Predictions of a model fitted to DFT

[ML-r2SCAN meta-GGA] tetragonal ScTa4Fe3O16 (P4/mmm, no. 123): magnetic moment = 0.000 μB/atom
[ML-r2SCAN meta-GGA] tetragonal CaMn2C2Se (I4/mmm, no. 139): magnetic moment = 0.000 μB/atom
[ML-r2SCAN meta-GGA] rhombohedral Cs2Mg3HoF12 (R-3m, no. 166) (remark: 4f moments left out): magnetic moment = 0.062 μB/atom
[ML-r2SCAN meta-GGA] ZnGa2SiN4 (Cm): magnetic moment = 0.000 μB/atom